Rough figures, taken from calculations and perturbed at random.

Question: For a vertical LaOCl/YOI heterostructure of monolayers (remark: this method failed a lab check: barrier for holes), what is the hole barrier from the lower sheet into the upper in approximate r2SCAN+rVV10 with HSE06 band edges? Answer: 1.02 eV.
Approximate HSE06 transition level below conduction band (+2/+1) for Fe on Ga's site next to interstitial N in wurtzite GaN (P63mc): about 2.5 eV.
The predicted binding energy (positive if they attract) (Ge_Al(-3) + Mg_Al(-1) → Ge_Al–Mg_Al(-4)) for Ge on Al's site next to Mg on Al's site in alpha-Al2O3 (R-3c) (remark: some electrons of Ge_Al–Mg_Al(-4) may be the host's own; some electrons of Ge_Al(-3) may be the host's own), using approximate PBE0, is -0.8 eV.
For N on O's site next to a vacancy of O in monoclinic ZrO2 (P21/c), approximate r2SCAN gives the transition level above valence band (+4/+1) as 0.93 eV.
Estimated binding energy (positive if they attract) (B_Si(0) + N_O(+1) → B_Si–N_O(+1)) for the complex formed by antisite N on the O sublattice and B substituting for Si in sinoite (Si2N2O) (approximate PBE0): 1.9 eV.
The unrelaxed work of separation for monolayer MoTe2 on Ga(010), according to approximate r2SCAN+rVV10, is 0.97 J/m².
The approximate r2SCAN+rVV10 with HSE06 band edges electron barrier from the lower sheet into the upper for SiH on WS2 is about 0.9 eV.
Checked the approximate r2SCAN (Ansatz, relaxing) segregation energy per defect for Σ9(221) Cu with O_i at GB sites 1 and 2 plus O_Cu at the tight GB site and got about -0.92 eV.
Approximate r2SCAN+rVV10 with HSE06 band edges predicts the conduction offset (film less substrate) for a cubic CdSe(111)A/rhombohedral Fe2O3(0001) stack to be about -1.59 eV.
The approximate r2SCAN prediction for the shift of the band offsets (In0.5Ga0.5As less InP) of Al substituting for Ga or In at the In0.5Ga0.5As/InP(001) interface (1.43×10¹⁴ per cm²) is about 0.00 eV.
The transition level below conduction band (-2/-3) for the complex formed by Nb substituting for Zr and Mg substituting for Zr in monoclinic ZrO2, according to approximate HSE06, is about 0.66 eV.
With exchange and correlation described by approximate r2SCAN, the migration barrier (in all three dimensions) for H_i migration in zincblende ZnSe (-1 charge state) is 1.1 eV.
The transition level above valence band (+1/0) obtained with approximate r2SCAN for the complex formed by a substitutional Pt dopant and a substitutional In dopant in diamond cubic Si is about 0.40 eV.
Entry for a vertical CdPSe3/WS2 heterostructure of monolayers: approximate r2SCAN+rVV10 with HSE06 band edges electron barrier from the lower sheet into the upper = 0.15 eV.
The upper bound on the migration barrier (in all three dimensions) that approximate r2SCAN assigns to Fe_i migration in α-quartz SiO2 (+2 charge state, unpaired electrons: 4) is 0.9 eV.
